NbNiO5 (space group #63), pair of Nb_Ni and Ni_Nb antisite defects, charge: 0 by ML-r2SCAN+rVV10 => energy to exchange two nearby atoms 1.43 eV
SrSn4O9 (space group #150), pair of Sn_Sr and Sr_Sn antisite defects, charge: 0 by ML-r2SCAN => energy to exchange two nearby atoms 3.61 eV